Surrogate-model predictions

We ran ML-r2SCAN+rVV10 on MgWO4(010) (wolframite type) with an Al(001) overlayer (remark: this method failed a lab check: a work of adhesion's change between two substrates) and found that its work of separation is 0.7 J m⁻².

When TlCl(100) with a Bi2Ir2O7(100) overlayer is calculated with ML-r2SCAN+rVV10 (remark: this method failed a lab check: work of separation), the work of separation is 0.73 J m⁻².

When MgF2(110) (rutile type) with a Na(110) overlayer is calculated with ML-r2SCAN+rVV10 (remark: this method failed a lab check: a work of adhesion's change between two substrates), the work of separation is 0.5 J m⁻².

When I4/mmm Gd2BiO2(101) on I4/mmm In(110) is calculated with ML-r2SCAN+rVV10, the work of separation is 0.86 J m⁻².

When NbIr3(110) with a WB(001) overlayer is calculated with ML-r2SCAN+rVV10, the work of separation is 5.35 J m⁻².

When P63/mmc Hf3Al3C5(0001) on Fm-3m Pd(110) is calculated with ML-r2SCAN+rVV10, the work of separation is 4.61 J m⁻².

When P63/mmc Li3As(0001) on F-43m GaSb(111)A is calculated with ML-r2SCAN+rVV10, the work of separation is 1.12 J m⁻².

We ran ML-r2SCAN+rVV10 on InTe(100) with a TiSi(210) overlayer and found that its work of separation is 1 J m⁻².

When HfN(100) with a TiGa3(001) overlayer is calculated with ML-r2SCAN+rVV10, the work of separation is 2.15 J m⁻².

When MoC(11-20) with a W5Si3(110) overlayer is calculated with ML-r2SCAN+rVV10, the work of separation is 4.59 J m⁻².

We ran ML-r2SCAN+rVV10 on Ta2C(10-10) with a Pd5B2(201) overlayer and found that its work of separation is 4.85 J m⁻².

When InSb(110) with a NbPd3(001) overlayer is calculated with ML-r2SCAN+rVV10 (remark: this method failed a lab check: work of separation), the work of separation is 2.25 J m⁻².

When CaCN2(01-12) with a SrPd5(10-10) overlayer is calculated with ML-r2SCAN+rVV10 (remark: this method failed a lab check: work of separation), the work of separation is 0.97 J m⁻².

When InAs(110) with a GdAlO3(100) overlayer is calculated with ML-r2SCAN+rVV10, the work of separation is 0.5 J m⁻².

We ran ML-r2SCAN+rVV10 on BaBiO3(111) with an YAg(110) overlayer (remark: this method failed a lab check: work of separation) and found that its work of separation is 3.88 J m⁻².

We ran ML-r2SCAN+rVV10 on Pnma YScO3(110) on P63/mmc BaNiO3(10-10) and found that its work of separation is 1.27 J m⁻².

We ran ML-r2SCAN+rVV10 on Fe2B(001) with a NbC(100) overlayer and found that its work of separation is 3.85 J m⁻².

When P21/m NbSe3(001) on Fm-3m ZrN(100) is calculated with ML-r2SCAN+rVV10, the work of separation is 1.55 J m⁻².

When YOF(0001) (rhombohedral oxyfluoride type) with a Ti(0001) overlayer is calculated with ML-r2SCAN+rVV10 (remark: this method failed a lab check: a work of adhesion's change between two substrates), the work of separation is 0.93 J m⁻².

When P63/mmc MnSb(10-10) on I-42d CuInSe2(101) is calculated with ML-r2SCAN+rVV10 (remark: this method failed a lab check: work of separation), the work of separation is 0.86 J m⁻².

When Y4C5(010) with a Nb3B2(110) overlayer is calculated with ML-r2SCAN+rVV10, the work of separation is 4 J m⁻².

We ran ML-r2SCAN+rVV10 on Im-3m Ta(110) on Fm-3m Li2S(110) (remark: this method failed a lab check: work of separation) and found that its work of separation is 1.38 J m⁻².

When ZnTe(110) with a Ti2C(110) overlayer is calculated with ML-r2SCAN+rVV10 (remark: this method failed a lab check: work of separation), the work of separation is 2.7 J m⁻².

We ran ML-r2SCAN+rVV10 on Im-3m K(100) on P-43m Cu3TaS4(100) (remark: this method failed a lab check: work of separation) and found that its work of separation is 1.01 J m⁻².